Approximate values from a learned model (not calculations).

ML-r2SCAN+U predicts that Na3CrBr6 (P-31c, trigonal) has an electron density of states mass of 9.3 m_e. ML-r2SCAN gives Ag4IClF2 (Pmmn, orthorhombic) an electron density of states mass of 0.29 m_e. ML-r2SCAN gives Tl2Rh2TiSe6 (C2/m, monoclinic) an electron density of states mass of 1.79 m_e. ML-r2SCAN gives yttrium orthoborate (YBO3) (P6_3cm, hexagonal) an electron density of states mass of 1.04 m_e.